Estimates, from a fitted model

# ML-estimated melting point [K]; ML-estimated formation energy [eV per atom]
molybdenum monocarbide 2913, -0.19
Ir0.72Ru0.28 2467, -0.02
CaO11Ti5 1869, -3.3
Cr2Rb3Sb3 1094, -0.33
AsCuP2Se6 699, -0.17
LiTl6B2SbS9 772, -0.49
Ge2MoO5 1227, -1.8
Si2Y3 2130, -0.8
In9Nd26Sc8 1250, -0.36
BaCoCu2Pd2Se8 976, -0.57
Lu2SnH8 947, -0.34
GdPd2 1701, -0.9
CaCu1.116Co0.744As2 1299, -0.61
GeMoPt 1512, -0.30
Br3N 249, 0.20
CeCl6Sn3 688, -1.6
Cl6DyK3 998, -2.4
Be13Zr 1939, -0.20
Cl0.75W0.25 705, -1.0
Zn9Si3As10 1223, -0.27
Br2CEr2 1505, -1.5
AlCu2GdS4 1497, -1.3
NaSb2 727, -0.26
NdPt6 2165, -0.51
Al2Ni3S2 1223, -0.68
Ni20Sb7 1396, -0.25
Cs0.2Ir1.8 2346, 0.02
Br5Cs2La 987, -2.2
Lu3Ti4Cr2O16 2037, -3.3
CsCd2 556, -0.13
I3LiNa2O9 [P-1] 716, -1.0
CsCu 566, 0.10